TlEuScI6 (C2/m); ML-r2SCAN+rVV10; hole eff. mass 39 m_e
Na2CeYSe4 (P2/m); ML-r2SCAN+rVV10; hole eff. mass 26 m_e
Ho4Bi2S9 (Pnma); ML-r2SCAN; hole eff. mass 1.2 m_e
Ge5O9 (P-1); ML-r2SCAN+U; hole eff. mass 2.0 m_e
InSnF3 (Cm); ML-r2SCAN; hole eff. mass 1.0 m_e
Al2In2Co2SeS8 (P4122); ML-r2SCAN; hole eff. mass 3.0 m_e
ordered LiTa0.5Nb0.5S2 (P-6m2); ML-r2SCAN, averaged at 300 K, over all directions; mean hole effective mass mh* 0.6 m_e
Ba3Ge4S (I4/mcm); ML-r2SCAN; hole eff. mass 0.6 m_e
Cs2O2 (Pnma); ML-r2SCAN; hole eff. mass 5 m_e
CaYGaGeO6 (I41/a); ML-r2SCAN; hole eff. mass 5 m_e
BaCu2ZrSe4 (I222); ML-r2SCAN+rVV10; hole eff. mass 0.6 m_e
Ba4Ga6Bi4TeO18 (R-3); ML-r2SCAN; hole eff. mass 9 m_e
Gd3YMn4O16 (I41/amd); ML-r2SCAN+rVV10, without spin-orbit coupling, averaged at 300 K, over all directions; mean hole effective mass mh* 6 m_e
Na3Ag3HgCl8 (R-3m); ML-r2SCAN; hole eff. mass 3.1 m_e
Tl2ZnF4 (Pnma); ML-r2SCAN+rVV10; hole eff. mass 2.4 m_e
Ba2FeO3 (Immm); ML-r2SCAN+U; hole eff. mass 2.0 m_e
NaH2Cl3 (P21/m); ML-r2SCAN+rVV10; hole eff. mass 2.7 m_e
Ca2GdWO6 (C2/m); ML-r2SCAN+U; hole eff. mass 6 m_e
Sr4TiBi4Ru2O16 (P1); ML-r2SCAN; hole eff. mass 6 m_e
LiMg2Cl5 (Cmcm); ML-r2SCAN+rVV10; hole eff. mass 2.5 m_e
Rb2UCl5F (Cm); ML-r2SCAN+U; hole eff. mass 27 m_e
SrCa2RuH8 (P-3m1); ML-r2SCAN; hole eff. mass 4 m_e
Cs2MgTe2 (I4/mmm); ML-r2SCAN+rVV10; hole eff. mass 1.4 m_e
LaY3(BO3)4 (R32); ML-r2SCAN; hole eff. mass 2.8 m_e
SiBrCl2 (C2/m); ML-r2SCAN; hole eff. mass 4 m_e
KOsBrF6 (C2); ML-r2SCAN+rVV10; hole eff. mass 32 m_e
LiZnBr3 (C2/m); ML-r2SCAN+rVV10; hole eff. mass 2.0 m_e
Cu3Ga3TaSi2O14 (P321); ML-r2SCAN; hole eff. mass 12 m_e
Rb2KCoH6 (P-3m1); ML-r2SCAN; hole eff. mass 48 m_e
C6H8Cl2N2Au (P2/c); ML-r2SCAN+rVV10; hole eff. mass 4 m_e
Mn2VBi3O9 (Pnma); ML-r2SCAN+U; hole eff. mass 5 m_e
CaPd2(AsO4)2 (Fddd); ML-r2SCAN; hole eff. mass 4 m_e